Surrogate-model predictions

Calculations on B35 CoSn (0001)/hexagonal Ta5N6 (0001) with estimated r2SCAN+rVV10 yield an interfacial work of separation of 3.41 J m-2.

With estimated r2SCAN+rVV10, we obtain for cubic Ti2C (110)/t-ZrO2 (001) (remark: this method failed a lab check: work of separation) an interfacial work of separation of 2.26 J m-2.

With estimated r2SCAN+rVV10, we obtain for Im-3m Li(111) on P-3m1 Ba5Nb4O15(0001) (remark: this method failed a lab check: work of separation) an interfacial work of separation of 1.45 J m-2.

Calculations on Cmcm TaB(001) on Pm-3m MgPd(110) with estimated r2SCAN+rVV10 yield an interfacial work of separation of 3.35 J m-2.

Calculations on hexagonal NbB2 (10-11)/hexagonal Tc (10-11) with estimated r2SCAN+rVV10 yield an interfacial work of separation of 4.72 J m-2.

Calculations on cubic YH2 (110)/orthorhombic Ti3B4 (001) with estimated r2SCAN+rVV10 yield an interfacial work of separation of 1.78 J m-2.

With estimated r2SCAN+rVV10, we obtain for cubic GeTe (110)/cubic BaF2 (110) an interfacial work of separation of 0.29 J m-2.

Calculations on delafossite PtCoO2 (01-12)/rhombohedral KSmS2 (10-11) with estimated r2SCAN+rVV10 (remark: this method failed a lab check: work of separation) yield an interfacial work of separation of 0.8 J m-2.

Calculations on cubic Pd3Sn (110)/tetragonal Sm2O2Te (103) with estimated r2SCAN+rVV10 (remark: this method failed a lab check: work of separation) yield an interfacial work of separation of 1.57 J m-2.

Calculations on tetragonal CoSn2 (101)/orthorhombic MgTi2O5 (110) with estimated r2SCAN+rVV10 (remark: this method failed a lab check: work of separation) yield an interfacial work of separation of 0.44 J m-2.

With estimated r2SCAN+rVV10, we obtain for hexagonal Zr5Al3C (0001)/rhombohedral Ge4As2Te7 (0001) (remark: this method failed a lab check: work of separation) an interfacial work of separation of 2.44 J m-2.

With estimated r2SCAN+rVV10, we obtain for D03 LaMg3 (110)/monoclinic Cu2GeS3 (010) (remark: this method failed a lab check: work of separation) an interfacial work of separation of 2.16 J m-2.